In place of calculations or measurements, all entries below give a machine-learned model's estimate of what the named method would yield. Some random noise has been added.

Here the separation energy per unit area (after relaxation, impurity kept on the side that minimizes the energy) for the Sb(0001)/Re-ended rhenium diboride-type ReB2(0001) interface with Cl at 1.71 monolayer coverage (remark: this method has passed no lab check, and failed one on pairs that react) is given by estimated r2SCAN+rVV10 as 0.6 J/m2.
For S substituting for N adjacent to an interstitial Ag atom in cubic BN, we find the estimated HSE06 defect-pair binding energy (all species neutral, positive for attraction) to be about 1.3 eV.
For a system consisting of substitutional Ga at the Si(110) face beneath a layer of Gd3Si5 (remark: an idealized interface), the estimated r2SCAN minimum segregation energy (interface minus semiconductor interior, at the most favourable site) is about -0.90 eV.
Modelling the Cr interstitial at the Si(111) face beneath a layer of Zr5Ge3 (remark: an idealized interface) with estimated r2SCAN, one finds that the minimum segregation energy (interface minus semiconductor interior, at the most favourable site) is -2.6 eV.
Going by estimated r2SCAN, the relaxed separation work (lower of the values for leaving the impurity on the film or on the substrate) for Cu(111) deposited over an amount of O equivalent to 2/3 ML on Al2O3(11-20) (corundum structure) (remark: not checked against measurements) should be 0.9 J/m2.
